* amorphous Sb9Te84Se7: ML-r2SCAN+rVV10 (remark: a learned potential made the glass) mass density ρm 5.75 g cm⁻³
* melt-quenched amorphous Sn0.76Ga0.2Si0.04O1.9: ML-r2SCAN+rVV10 (remark: a learned potential made the glass) mass density ρm 6.22 g cm⁻³
* melt-quenched amorphous Sn0.77Hf0.23O2: ML-r2SCAN+rVV10 (remark: a learned potential made the glass) mass density ρm 7.21 g cm⁻³
* amorphous Lu45Zr39Nb16 oxide: ML-r2SCAN+rVV10 (remark: a learned potential made the glass) mass density ρm 7.02 g cm⁻³
* melt-quenched amorphous Y0.59Al0.21Nb0.13Ti0.07O1.665: ML-r2SCAN+rVV10 (remark: a learned potential made the glass) mass density ρm 4.79 g cm⁻³
* amorphous Hf62Ca31Ni7 oxide: ML-r2SCAN+rVV10 (remark: a learned potential made the glass) mass density ρm 7.40 g cm⁻³
* melt-quenched amorphous La0.36Hf0.35Al0.15Si0.14O1.745: ML-r2SCAN+rVV10 (remark: a learned potential made the glass) mass density ρm 6.48 g cm⁻³
* amorphous Si63B19K18 oxide: ML-r2SCAN+rVV10 (remark: a learned potential made the glass) mass density ρm 2.16 g cm⁻³
* amorphous Si69B21Ga10 oxynitride with 6% N: ML-r2SCAN+rVV10 (remark: a learned potential made the glass) mass density ρm 2.36 g cm⁻³
* melt-quenched amorphous B0.43Al0.38Ge0.19O1.595: ML-r2SCAN+rVV10 (remark: a learned potential made the glass) mass density ρm 2.83 g cm⁻³
* melt-quenched amorphous Si0.96Ta0.04OxNy (N/(N+O) = 0.83): ML-r2SCAN+rVV10 (remark: a learned potential made the glass) mass density ρm 3.31 g cm⁻³
* melt-quenched amorphous Si0.44Hf0.37Al0.19OxNy (N/(N+O) = 0.23): ML-r2SCAN+rVV10 (remark: a learned potential made the glass) mass density ρm 5.46 g cm⁻³
* a-Al31Co42Mo27: ML-r²SCAN (remark: a learned potential made the glass) mass density ρm 7.47 g cm⁻³
* amorphous Zr74N26 oxide: ML-r2SCAN+rVV10 (remark: a learned potential made the glass) mass density ρm 5.19 g cm⁻³
* melt-quenched amorphous Al5Sb33Se62: ML-r2SCAN+rVV10 (remark: a learned potential made the glass) mass density ρm 5.03 g cm⁻³
* melt-quenched amorphous Hf0.82Si0.13Zr0.05OxNy (N/(N+O) = 0.25): ML-r2SCAN+rVV10 (remark: a learned potential made the glass) mass density ρm 8.75 g cm⁻³